Estimates, from a fitted model

# ML-estimated average volume per atom [Å³]; ML-estimated formation enthalpy [eV/atom]; ML-estimated bulk modulus K [GPa]
Cs₂NaFeGe₆N₆: 18.3 -0.21 64
Cs₂H₄SBI₆F₃: 28 -1.2 11
Na6AgC6BrO4 (Cmcm): 16.0 -1.0 29
NbH14C4OF: 9.1 -0.43 11
Ba₂TmTaO₆: 14.9 -3.5 160
BrHgMnSe: 27 -0.69 27
KLa₅Cs₂O₉: 19.8 -3.1 67
LaGa₃H₁₂: 13.6 -0.08 13